This document contains no calculations or measurements, only machine-learned estimates of what each named method would give. Some random noise has been added.

Modelling the Ru (0001)/BaO-terminated cubic perovskite-structured BaSnO3 (001) stack with O at 11.8 atoms per nm² between the layers (remark: not checked against measurements) with ML-estimated r2SCAN, one finds that the relaxed work of adhesion is 0.0 J m-2.
The value we adopt for the ML-estimated r2SCAN relaxed work of separation (impurity left on the energetically preferred surface) of the W (110)/orthorhombic perovskite-structured LaScO3 (100) interface with C at a coverage of 0.92 ML (remark: not checked against measurements) is 0.8 J m-2.
Modelling the Al (001)/TiSi2 (111) (C54 type) junction incorporating 0.56 ML of Si (remark: this method has passed no lab check, and failed one on pairs that react) with ML-estimated r2SCAN+rVV10, one finds that the interfacial work of separation is 1.7 J m-2.
The ML-estimated r2SCAN+rVV10 data give the relaxed work of separation for a film of Al (111) on tugarinovite-structured MoO2 (010) with 1.2e15 atoms/cm² of S at the interface (remark: this method has passed no lab check, and failed one on pairs that react) as about 1.34 J m-2.
Method: ML-estimated r2SCAN; property: work of separation (relaxed, with the impurity staying on whichever surface gives the lower energy); structure: Re (0001) on anti-anatase-structured Mo2N (001) with a sheet density of 6.7e14 N atoms per cm² between them (remark: not checked against measurements); value: about 2.69 J m-2.
The ML-estimated r2SCAN result for the relaxed interfacial work of separation of Au (111) deposited over 1.4e15 atoms/cm² of S on C40-structured TaSi2 (10-11) (remark: not checked against measurements) is 0.02 J m-2.
Result for ζ-Fe2N-structured W2C (111) coated with Sc (0001), with O at a coverage of 1.14 ML at the boundary (remark: not checked against measurements), ML-estimated r2SCAN level, relaxed separation work (lower of the values for leaving the impurity on the film or on the substrate): 2.1 J m-2.
Note on the Sc (0001)/ζ-Fe2N-structured W2C (111) boundary decorated with 1.21 ML of P (remark: this method has passed no lab check, and failed one on pairs that react): relaxed interfacial work of separation with ML-estimated r2SCAN+rVV10 is 1.6 J m-2.
Question: For Al (111) deposited over 1.3e15 atoms/cm² of N on B-terminated aluminium diboride-structured VB2 (0001) (remark: not checked against measurements), what is the interfacial work of separation in ML-estimated r2SCAN? Answer: 1.1 J m-2.
For the Cd (0001)/anti-rutile-structured Ti2N (110) boundary decorated with 1/4 ML of F (remark: this method has passed no lab check, and failed one on pairs that react), the relaxed separation work (lower of the values for leaving the impurity on the film or on the substrate) at the ML-estimated r2SCAN+rVV10 level of theory is 1.7 J m-2.
